| Crystal | Method | Remark | Result |
|---|---|---|---|
| LaxBi1−xLuO3 (x = 0.5)/BiScO3 on GdScO3(001) | an ML model of a dielectric-dependent hybrid+SOC | this method failed a lab check | conduction band offset (BiScO3 relative to La0.5Bi0.5LuO3) -0.48 eV |
| β-Al0.5In0.25Ga1.25O3/β-AlInxGa1−xO3 (x = 0.5) on β-Al1.5Ga0.5O3(010) | an ML model of a dielectric-dependent hybrid+SOC | this method failed a lab check | conduction band offset (β-AlIn0.5Ga0.5O3 relative to β-Al0.5In0.25Ga1.25O3) -0.26 eV |
| CaHfO3/SrSnO3 on CaZr0.75Ti0.25O3(001) | an ML model of a dielectric-dependent hybrid+SOC | this method failed a lab check | conduction band offset (SrSnO3 relative to CaHfO3) -2.54 eV |
| β-Al0.25In0.5Ga1.25O3/β-(AlxGa1−x)2O3 (x = 0.125) on β-Al0.75In0.25GaO3(010) | an ML model of a dielectric-dependent hybrid+SOC | this method failed a lab check | conduction band offset (β-Al0.25Ga1.75O3 relative to β-Al0.25In0.5Ga1.25O3) 0.55 eV |
| KTaxSb1−xO3 (x = 0.5)/BaxCa1−xZrO3 (x = 0.5) on LaScO3(001) | an ML model of a dielectric-dependent hybrid+SOC | this method failed a lab check | conduction band offset (Ba0.5Ca0.5ZrO3 relative to KTa0.5Sb0.5O3) 0.97 eV |
| NaNbO3/La0.5Bi0.5Al0.25Sc0.75O3 on Sr0.5Ca0.5SnO3(001) | an ML model of a dielectric-dependent hybrid+SOC | this method failed a lab check | conduction band offset (La0.5Bi0.5Al0.25Sc0.75O3 relative to NaNbO3) 1.09 eV |
| KTa0.5Sb0.5O3/SrHf0.25Ti0.75O3 on KTaO3(001) | an ML model of a dielectric-dependent hybrid+SOC | this method failed a lab check | conduction band offset (SrHf0.25Ti0.75O3 relative to KTa0.5Sb0.5O3) -0.74 eV |
| KTaO3/LaScO3 on SrTiO3(001) | an ML model of a dielectric-dependent hybrid+SOC | this method failed a lab check | conduction band offset (LaScO3 relative to KTaO3) 2.69 eV |
| β-Al0.25In0.25Ga1.5O3/β-(AlxGa1−x)2O3 (x = 0.625) on β-Ga2O3(010) | an ML model of a dielectric-dependent hybrid+SOC | this method failed a lab check | conduction band offset (β-Al1.25Ga0.75O3 relative to β-Al0.25In0.25Ga1.5O3) 1.29 eV |
| NaNbO3/AgTaxNb1−xO3 (x = 0.25) on LSAT(001) | an ML model of a dielectric-dependent hybrid+SOC | this method failed a lab check | conduction band offset (AgTa0.25Nb0.75O3 relative to NaNbO3) -0.24 eV |
| β-AlxIn1−xGaO3 (x = 0.75)/β-Al0.25In0.5Ga1.25O3 on β-AlGaO3(001) | an ML model of a dielectric-dependent hybrid+SOC | this method failed a lab check | conduction band offset (β-Al0.25In0.5Ga1.25O3 relative to β-Al0.75In0.25GaO3) -0.71 eV |
| PbZrxTi1−xO3 (x = 0.5)/LaScO3 on CsNbO3(001) | an ML model of a dielectric-dependent hybrid+SOC | this method failed a lab check | conduction band offset (LaScO3 relative to PbZr0.5Ti0.5O3) 2.12 eV |
| BiAlxSc1−xO3 (x = 0.75)/LaAlxSc1−xO3 (x = 0.5) on CaTiO3(001) | an ML model of a dielectric-dependent hybrid+SOC | this method failed a lab check | conduction band offset (LaAl0.5Sc0.5O3 relative to BiAl0.75Sc0.25O3) 2.25 eV |
| β-(AlxIn1−x)2O3 (x = 0.75)/β-AlInxGa1−xO3 (x = 0.25) on β-Ga2O3(−201) | an ML model of a dielectric-dependent hybrid+SOC | this method failed a lab check | conduction band offset (β-AlIn0.25Ga0.75O3 relative to β-Al1.5In0.5O3) -0.38 eV |
| LaxBi1−xLuO3 (x = 0.5)/La0.5Y0.5Sc0.5In0.5O3 on CaSnO3(001) | an ML model of a dielectric-dependent hybrid+SOC | this method failed a lab check | conduction band offset (La0.5Y0.5Sc0.5In0.5O3 relative to La0.5Bi0.5LuO3) 1.67 eV |
| SrHfO3/LaAlxLu1−xO3 (x = 0.5) on KNbO3(001) | an ML model of a dielectric-dependent hybrid+SOC | this method failed a lab check | conduction band offset (LaAl0.5Lu0.5O3 relative to SrHfO3) 0.88 eV |
| BaxCa1−xHfO3 (x = 0.5)/KNbO3 on BiInO3(001) | an ML model of a dielectric-dependent hybrid+SOC | this method failed a lab check | conduction band offset (KNbO3 relative to Ba0.5Ca0.5HfO3) -2.73 eV |
| Y0.5Bi0.5Al0.25In0.75O3/PbSnO3 on SrZrO3(001) | an ML model of a dielectric-dependent hybrid+SOC | this method failed a lab check | conduction band offset (PbSnO3 relative to Y0.5Bi0.5Al0.25In0.75O3) -1.13 eV |
| PbTiO3/KNbO3 on Ba0.5Sr0.5TiO3(001) | an ML model of a dielectric-dependent hybrid+SOC | this method failed a lab check | conduction band offset (KNbO3 relative to PbTiO3) -0.50 eV |
| NaTaxNb1−xO3 (x = 0.5)/BaxSr1−xTiO3 (x = 0.5) on Ca0.5Pb0.5Zr0.5Ge0.5O3(001) | an ML model of a dielectric-dependent hybrid+SOC | this method failed a lab check | conduction band offset (Ba0.5Sr0.5TiO3 relative to NaTa0.5Nb0.5O3) -0.07 eV |
| KxNa1−xSbO3 (x = 0.5)/KTaxSb1−xO3 (x = 0.5) on YGaO3(001) | an ML model of a dielectric-dependent hybrid+SOC | this method failed a lab check | conduction band offset (KTa0.5Sb0.5O3 relative to K0.5Na0.5SbO3) 3.05 eV |
| β-In0.5Ga1.5O3/β-Al1.25In0.25Ga0.5O3 on β-Al1.25Ga0.75O3(−201) | an ML model of a dielectric-dependent hybrid+SOC | this method failed a lab check | conduction band offset (β-Al1.25In0.25Ga0.5O3 relative to β-In0.5Ga1.5O3) 1.03 eV |
| NaxAg1−xTaO3 (x = 0.5)/CaHfO3 on SrTiO3(001) | an ML model of a dielectric-dependent hybrid+SOC | this method failed a lab check | conduction band offset (CaHfO3 relative to Na0.5Ag0.5TaO3) 2.45 eV |
| β-(AlxGa1−x)2O3 (x = 0.625)/β-(InxGa1−x)2O3 (x = 0.125) on β-Ga2O3(−201) | an ML model of a dielectric-dependent hybrid+SOC | this method failed a lab check | conduction band offset (β-In0.25Ga1.75O3 relative to β-Al1.25Ga0.75O3) -1.08 eV |